Within ML-DFT (r2SCAN), BaNb3Pt2 (space group P6/mmm) is found to have a bulk over shear modulus of 2.45.
K6Zn4O19C6 (space group R-3, rhombohedral) was studied in ML-DFT (r2SCAN), where its bulk over shear modulus equals 2.53.
Ge2VN3Cl4 (space group Cmcm, orthorhombic) was studied in ML-r²SCAN+rVV10, where its bulk over shear modulus equals 1.79.
SF (space group P1) was studied in ML-r²SCAN+rVV10, where its bulk over shear modulus equals 1.97.
Mg2Cr2S5 (space group Pmm2) was studied in ML-DFT (r2SCAN), where its bulk over shear modulus equals 2.24.
AlOF (space group P21) was studied in ML-r²SCAN+U, where its bulk over shear modulus equals 1.88.
Within ML-DFT (r2SCAN), Cu2MnGa (space group P4/mmm) is found to have a bulk over shear modulus of 2.49.
Ru3CoLu2 (space group R-3m, rhombohedral) was studied in ML-DFT (r2SCAN), where its bulk over shear modulus equals 3.81.
YZn4Sm (space group F-43m) was studied in ML-DFT (r2SCAN), where its bulk over shear modulus equals 2.01.
RhGd (space group P4/mmm, tetragonal) was studied in ML-DFT (r2SCAN), where its bulk over shear modulus equals 3.63.
Within ML-DFT (r2SCAN), La4SiAsIr3 (space group Pmmm, orthorhombic) is found to have a bulk over shear modulus of 3.31.
MnRh2Ga4 (space group I4/mmm) was studied in ML-DFT (r2SCAN), where its bulk over shear modulus equals 2.35.
Within ML-r²SCAN+rVV10, ordered GeSe0.875Te0.125 (space group P-1, triclinic) is found to have a bulk over shear modulus of 1.40.
Bi2ScNaSe6 (space group P-31c, trigonal) was studied in ML-r²SCAN+rVV10, where its bulk over shear modulus equals 2.17.
Na6Mg2(CO3)4(SeO4) (space group Fd-3) was studied in ML-DFT (r2SCAN), where its bulk over shear modulus equals 1.71.
Within ML-DFT (r2SCAN), Pt2FeLa8 (space group C2/m, monoclinic) is found to have a bulk over shear modulus of 2.29.
Ni3Co3Fe12Ta2 (space group P2/m, monoclinic) was studied in ML-DFT (r2SCAN), where its bulk over shear modulus equals 2.17.
RhPdAl21Ti20 (space group P-3m1, trigonal) was studied in ML-DFT (r2SCAN), where its bulk over shear modulus equals 1.64.
Within ML-DFT (r2SCAN), ZnPO3F (space group P-1) is found to have a bulk over shear modulus of 1.69.
RhNiScGe (space group I-4m2, tetragonal) was studied in ML-DFT (r2SCAN), where its bulk over shear modulus equals 3.51.
Ti4AlAs (space group P4/mcc) was studied in ML-DFT (r2SCAN), where its bulk over shear modulus equals 1.52.
Within ML-r²SCAN+U, V2AcGaO6 (space group R3, rhombohedral) is found to have a bulk over shear modulus of 2.47.
Ir4NbMn3Ti6Zr18 (space group Fm-3, cubic) was studied in ML-DFT (r2SCAN), where its bulk over shear modulus equals 2.67.
Cr6YMg5 (space group P6_3/mmc, hexagonal) was studied in ML-DFT (r2SCAN), where its bulk over shear modulus equals 1.58.
AlTlCr3GaSi2O12 (space group P3) was studied in ML-DFT (r2SCAN), where its bulk over shear modulus equals 1.65.
InPd2HfZn2 (space group P-4m2) was studied in ML-DFT (r2SCAN), where its bulk over shear modulus equals 3.86.
Within ML-DFT (r2SCAN), ZnIr2Ni (space group Cm, monoclinic) is found to have a bulk over shear modulus of 2.31.
Within ML-DFT (r2SCAN), Ca2LaAg3 (space group P-4) is found to have a bulk over shear modulus of 2.76.
ordered Hg0.5Zn0.5Te0.25S0.75 (space group C2, monoclinic) was studied in ML-r²SCAN+rVV10, where its bulk over shear modulus equals 2.94.
La4P3F (space group Cmmm) was studied in ML-r²SCAN+rVV10, where its bulk over shear modulus equals 1.77.
Sn5Pd6 (space group P2_1/m, monoclinic) was studied in ML-DFT (r2SCAN), where its bulk over shear modulus equals 3.08.
Within ML-DFT (r2SCAN), InMgScLa (space group F-43m, cubic) is found to have a bulk over shear modulus of 1.80.